Machine-learning estimates, not calculations

ML-predicted r²SCAN+rVV10 gives Cmc21 MoP2(010) on R-3c Ga2O3(10-11) (remark: this method failed a lab check: work of separation) a work per unit area to separate the interface into two free surfaces of 1.39 J m-2.
ML-predicted r²SCAN+rVV10 gives tetragonal Ta2Si (101) grown on CrSi2-type NbGe2 (10-10) a work per unit area to separate the interface into two free surfaces of 3.65 J m-2.
ML-predicted r²SCAN+rVV10 gives tetragonal Pt3Ge (101) grown on cubic CoAl (100) a work per unit area to separate the interface into two free surfaces of 4.43 J m-2.
ML-predicted r²SCAN+rVV10 gives tetragonal MoO2 (001) grown on rhombohedral PdCoO2 (01-15) a work per unit area to separate the interface into two free surfaces of 2.02 J m-2.
ML-predicted r²SCAN+rVV10 gives P4/mmm TiAlN2(001) [rock salt (100)] on P4/nmm PrSF(001) (remark: this method failed a lab check: work of separation) a work per unit area to separate the interface into two free surfaces of 1.33 J m-2.
ML-predicted r²SCAN+rVV10 gives W(110) on CaSnO3(001) (orthorhombic perovskite structure) (remark: this method failed a lab check: a work of adhesion's change between two substrates) a reversible work per unit area to separate the interface into two free surfaces of 3.23 J m-2.
ML-predicted r²SCAN+rVV10 gives orthorhombic Ba2In2O5 (100) grown on monoclinic Li3TaO4 (001) a work per unit area to separate the interface into two free surfaces of 1.77 J m-2.
ML-predicted r²SCAN+rVV10 predicts that a Sn (100)/Ta2B (101) stack (remark: this method has passed no lab check, and failed one on pairs that react) has a reversible work per unit area to separate the interface into two free surfaces of 2.96 J m-2.
ML-predicted r²SCAN+rVV10 predicts that a W (110)/Cu2O (111) stack (remark: this method failed a lab check: a work of adhesion's change between two substrates) has a reversible work per unit area to separate the interface into two free surfaces of 3.21 J m-2.
ML-predicted r²SCAN+rVV10 predicts that D019 Ti3Al (10-10) grown on orthorhombic PtGe2 (010) has a work per unit area to separate the interface into two free surfaces of 3.45 J m-2.
ML-predicted r²SCAN+rVV10 predicts that tetragonal Mo2B (211) grown on cubic CsCl (100) (remark: this method failed a lab check: work of separation) has a work per unit area to separate the interface into two free surfaces of 0.78 J m-2.
ML-predicted r²SCAN+rVV10 gives orthorhombic HfTe5 (010) grown on orthorhombic Ag2BaSnS4 (010) (remark: this method failed a lab check: work of separation) a work per unit area to separate the interface into two free surfaces of 0.23 J m-2.
ML-predicted r²SCAN+rVV10 gives I4/mmm Ba2SnO4(001) on I-4 Cu2ZnSnSe4(100) a work per unit area to separate the interface into two free surfaces of 0.32 J m-2.
ML-predicted r²SCAN+rVV10 gives face-centered cubic Au (110) grown on tetragonal KInTe2 (100) (remark: this method failed a lab check: work of separation) a work per unit area to separate the interface into two free surfaces of 0.8 J m-2.
ML-predicted r²SCAN+rVV10 gives cubic Fe4N (100) grown on rhombohedral CdCl2 (0001) (remark: this method failed a lab check: work of separation) a work per unit area to separate the interface into two free surfaces of 0.68 J m-2.
ML-predicted r²SCAN+rVV10 predicts that face-centered cubic Rh (100) grown on NaCl-type TmN (100) (remark: this method failed a lab check: work of separation) has a work per unit area to separate the interface into two free surfaces of 2.77 J m-2.
ML-predicted r²SCAN+rVV10 predicts that Pnma ZrPtGe(001) on P-3m1 Ti2O(0001) has a work per unit area to separate the interface into two free surfaces of 4.53 J m-2.
ML-predicted r²SCAN+rVV10 predicts that Cu3Au-type NbIr3 (100) grown on hexagonal BeO (0001)B (remark: this method failed a lab check: work of separation) has a work per unit area to separate the interface into two free surfaces of 1.5 J m-2.
ML-predicted r²SCAN+rVV10 gives P4/mmm FePt(001) on P21/m Y2S3(10-1) (remark: this method failed a lab check: work of separation) a work per unit area to separate the interface into two free surfaces of 2.16 J m-2.
ML-predicted r²SCAN+rVV10 gives F-43m SiGe(110) on Pbam Pb3O4(100) a work per unit area to separate the interface into two free surfaces of 2.34 J m-2.
ML-predicted r²SCAN+rVV10 predicts that C2/m Nb6C5(11-1) on Fm-3m Pt(111) has a work per unit area to separate the interface into two free surfaces of 4.43 J m-2.
ML-predicted r²SCAN+rVV10 gives orthorhombic SrCaGe (001) grown on orthorhombic TlF (100) a work per unit area to separate the interface into two free surfaces of 0.5 J m-2.
ML-predicted r²SCAN+rVV10 predicts that cubic ZnTe (110) grown on tetragonal Li2CN2 (101) has a work per unit area to separate the interface into two free surfaces of 0.26 J m-2.
ML-predicted r²SCAN+rVV10 gives CsCl-type VTc (110) grown on tetragonal BaTiO3 (100) (remark: this method failed a lab check: work of separation) a work per unit area to separate the interface into two free surfaces of 2.53 J m-2.